# Predictions of a model fitted to DFT for known or invented materials

Sr$_{2}$Y$_{4}$Hf$_{3}$Mn$_{3}$In$_{3}$ [P4/mmm, No. 123] | ML-DFT-r2SCAN | bulk modulus 49.8 GPa
HfBe6Sn2O12 [Fd-3m], Be and Sn on each other's sites, charge: 0 | ML-DFT-r2SCAN | energy to exchange two nearby atoms 2.10 eV